These calculated values have been blurred a little, so none is exact.

If approximate DFT-r2SCAN is used for HfSiO4 with a crystalline RuW overlayer (remark: a learned potential made the glass), the resulting unrelaxed W_ad is about 1.73 J m⁻².
The table lists the approximate DFT-HSE06 transition level (+3/0) above E_v for N on O's site next to interstitial H in cubic Y2O3 (Ia-3) as about 1.1 eV.
In approximate DFT-r2SCAN, the energy barrier for three-dimensional migration associated with vacancy-assisted diffusion of substitutional O on Si sites in 3C-carborundum (q=0, unpaired electrons: 2) (remark: The search reached its limit of time before it had tried every likely hop, so a lower path is likelier than usual; In r2SCAN the search met a form with two or more host atoms on other elements' sites, 4.7 eV under the path's top; The r2SCAN search in 128 sites also met a path whose top is at only about 6.1 eV; If the spin changes on the way, to 0 unpaired electrons, the barrier in r2SCAN could be as low as 4.90 eV, or lower if opposite spins part; If the spin changes on the way, to 0 unpaired electrons, the barrier in HSE06 could be as low as 5.23 eV, or lower if opposite spins part; In r2SCAN, in the smaller cell, this record's own spin lies at only 5.03 eV at the highest saddle of the path with 0 unpaired electrons) is 6.8 eV.
What does approximate DFT-r2SCAN give for the donor level (+1/0) above E_v of the Hf–vacancy complex (Hf_Si–V_Si) in quartz (silicon(IV) oxide) (No. 154) (remark: a lower state of Hf_Si–v_Si(+1) may be missing; Hf_Si–v_Si can rearrange into a lower defect)? 0.20 eV.
Method: approximate PBE0; property: double donor level (+2/+1) above E_v; structure: the F–Ga complex (F_O–Ga_Zr) in monoclinic zirconium oxide (No. 14) (remark: the host may rearrange around F_O–Ga_Zr(+2)); value: 0.2 eV.
The approximate DFT-r2SCAN number for the pairing energy ((N_P-O_P)^{+1} formed from N_P^{0} + O_P^{+1}, positive if bound) of the N–O complex (N_P–O_P) in InP (indium monophosphide) is about 0.20 eV.
